Surrogate-model predictions for real and hypothetical materials (not calculations)

AlMoNiRu in Pmmm by ML-r2SCAN -> absorptive part of the interband relative permittivity at 0.75 eV 39.6
BaCoZnCu₂ in Imm2 by ML-r2SCAN -> unscreened Drude plasma energy 3.23 eV